Rough figures, taken from calculations and perturbed at random.

If approximate r2SCAN+rVV10 with HSE06 band edges is used for a zirconium silicate (110)/dicalcium germanide (100) junction, the resulting E_c(ZrSiO4) - E_c(Ca2Ge) is about 0.12 eV.
In this work, the E_v(MoS2) - E_v(ZrSeS) for ZrSeS/molybdenum disulfide bilayer (remark: this method failed a lab check: barrier for holes) at the approximate r2SCAN+rVV10 with HSE06 band edges level is 0.4 eV.
Checked the approximate r2SCAN+rVV10 with HSE06 band edges E_c(ZnCl2) - E_c(BN) for a zinc chloride (010)/cubic boron nitride (110) junction and got -0.89 eV.
For a system consisting of the As-for-Si substitution in layer 1 of a-Mo0.33Si0.67/Si interface sample 1 (site 1, NN: 1 Mo + 4 Si), the approximate HSE06 with spin–orbit coupling bulk-to-site segregation energy is -0.25 eV.
The entry for diffusion of interstitial Zr in cubic calcium difluoride (Fm-3m, fluorite-type, charge state +2, unpaired electrons: 2) (remark: r2SCAN's barrier changed by -0.58 eV from the smaller supercell to the larger, so it may not be converged in the cell's size; The lowest form's or the saddle's largest moves, in the smaller cell and then in HSE06, add up to over 0.8 Å, so HSE06's value is less sure) records the approximate HSE E_mig for 3D diffusion as about 2.84 eV.
The approximate HSE binding energy of the complex for neutral defects (> 0 is attractive) for S at the C position next to the Si vacancy (S_C–V_Si) in 4H-carborundum (remark: S_C–v_Si can rearrange into a lower defect; v_Si can rearrange into a lower defect) is 6.64 eV.
For the transition level ε(2−/3−) measured from the VBM for Ge at the Al position next to Ti at the Al position (Ge_Al–Ti_Al) in sapphire (aluminium oxide) (remark: some electrons of Ge_Al–Ti_Al(-3) may be the host's own), the approximate PBE0 value is about 8.3 eV.
According to approximate r²SCAN, the metastable transition level ε(2+/1+) measured from the VBM for Hf at the Y position next to H in an interstitial position (Hf_Y–H_i) in cubic yttrium(III) oxide equals about 4.4 eV.
The entry for a cesium hydride (110)/cesium oxide (0001) junction records the approximate r2SCAN+rVV10 with HSE06 band edges E_v(CsH) - E_v(Cs2O) as about -1.5 eV.
The approximate r2SCAN (VASP, relaxed) result for the shift in the Schottky barrier for electrons of the Se-for-Ge substitution in layer 2 of a-Ti0.50Ge0.50/Ge interface sample 1 (site 3, NN: 1 Ti + 4 Ge) is about -0.31 eV.
